## Ag₂GeTe₂S (Cmc2₁), Ni interstitial (Niᵢ)
an ML model of the study of a defect (r2SCAN+rVV10, against HSE06's band edges) results
remark: further charges may be stable
defect's formation energy in mid-gap, under the growth that favours it: 1.3 eV